Machine-learning estimates, not calculations

{"formula": "Hf0.5Zr0.5O2 in hafnia's polar orthorhombic form, with Hf and Zr in alternate (001) planes", "case": "one Mg atom in place of a host Hf atom next to an extra Cu atom between lattice sites", "xc": "ML-predicted HSE06", "remark": "shallow levels aren't counted", "transition level above valence band (+1/0) [eV]": 0.99}
{"formula": "α-quartz SiO2", "sg": "P3221", "case": "Te-on-O substitution paired with the K interstitial at nearest-neighbour distance", "xc": "estimated HSE06", "remark": "shallow levels aren't counted", "thermodynamic charge transition level (+1/-1) from the valence band [eV]": 6.06}